Surrogate-model predictions

Diffusion of the Cl_Si-V_Si complex in 4H-silicon carbide (q = 0) was studied in ML-r²SCAN, where its migration barrier equals 5.08 eV.
Within ML-estimated r²SCAN, S diffusing interstitially in rhombohedral yttrium oxyfluoride (q = +2) is found to have a migration barrier of 1.49 eV.
Br diffusing interstitially in wurtzite gallium(III) nitride (q = +3) was studied in estimated HSE06, where its migration barrier equals 1.49 eV.
Diffusion of the Ca_B-V_B complex in zinc-blende boron arsenide (q = -2) was studied in ML-estimated HSE06, where its migration barrier equals 3.84 eV.
Within ML-predicted r²SCAN, diffusion of the Co_N-V_N complex in WC-type tantalum mononitride is found to have a migration barrier of 4.79 eV.
Within ML-r²SCAN, Nb diffusing interstitially in rutile stannic oxide (q = +2) is found to have a migration barrier of 1.36 eV.
Zr diffusing interstitially in diamond-cubic silicon (q = 0) was studied in ML-r²SCAN, where its migration barrier equals 2.22 eV.
Within ML-r²SCAN, Ru diffusing interstitially in zinc-blende gallium antimonide (q = 0) is found to have a migration barrier of 0.8 eV.